Estimated by a model fitted to DFT

[ML-r2SCAN+rVV10] Rh(111) on TiO2(001) (anatase structure) (remark: this method failed a lab check: a work of adhesion's change between two substrates): interfacial work of separation = 1.51 J/m^2
[ML-r2SCAN+rVV10] film of Pt₆Si₅(001) (P2₁/m) on BAs(110) (F4̄3m) (remark: this method failed a lab check: work of separation): interfacial work of separation = 2.31 J/m^2
[ML-r2SCAN+rVV10] film of LaZn(110) (Pm3̄m) on ThNi₂(101̄0) (P6/mmm): interfacial work of separation = 3.24 J/m^2
[ML-r2SCAN+rVV10] film of TiAl(110) (P4/mmm) on BaCl₂(001) (Pnma) (remark: this method failed a lab check: work of separation): interfacial work of separation = 0.57 J/m^2